Surrogate-model predictions

Task: estimate the ML-predicted r²SCAN+rVV10 result for Pca21 ZrO2(110) on Ama2 Sr2SnS4(010).
Answer: work of interfacial separation 1.25 J m⁻²

Q: What does ML-predicted r²SCAN+rVV10 give for cubic CoAl(110) on top of cubic Ir(100)?
A: The work of interfacial separation is 5.51 J m⁻².

Task: estimate the ML-predicted r²SCAN+rVV10 result for tetragonal Ta2Si(112) on top of B2 SmRh(111).
Answer: work of interfacial separation 4.21 J m⁻²

Task: estimate the ML-predicted r²SCAN+rVV10 result for body-centered cubic W(110) on top of cubic ScAuSn(110) (remark: this method failed a lab check: work of separation).
Answer: work of interfacial separation 3.91 J m⁻²

Task: estimate the ML-predicted r²SCAN+rVV10 result for hexagonal Nb2GaC(0001) on top of cubic ZnTe(111)A (remark: this method failed a lab check: work of separation).
Answer: work of interfacial separation 2.16 J m⁻²

Q: What does ML-predicted r²SCAN+rVV10 give for cubic FeNi3(110) on top of hexagonal Pt2B(0001)?
A: The work of interfacial separation is 3.71 J m⁻².

Task: estimate the ML-predicted r²SCAN+rVV10 result for orthorhombic BaPd(010) on top of cubic MgSe2(110) (remark: this method failed a lab check: work of separation).
Answer: work of interfacial separation 2.2 J m⁻²

Q: What does ML-predicted r²SCAN+rVV10 give for Fm-3m Fe3Si(111) on P-3m1 MgI2(0001) (remark: this method failed a lab check: work of separation)?
A: The work of interfacial separation is 0.31 J m⁻².

Task: estimate the ML-predicted r²SCAN+rVV10 result for P42/mnm RuO2(110) on P63/mmc Tm(0001).
Answer: work of interfacial separation 6.02 J m⁻²

Q: What does ML-predicted r²SCAN+rVV10 give for tetragonal SrGa4(112) on top of orthorhombic AuSn4(001)?
A: The work of interfacial separation is 1.12 J m⁻².

Q: What does ML-predicted r²SCAN+rVV10 give for tetragonal K2PtCl4(001) on top of orthorhombic Si2CN4(100)?
A: The work of interfacial separation is 0.25 J m⁻².

Task: estimate the ML-predicted r²SCAN+rVV10 result for body-centered cubic W(100) on top of tetragonal PbF4(001) (remark: this method failed a lab check: work of separation).
Answer: work of interfacial separation 6.3 J m⁻²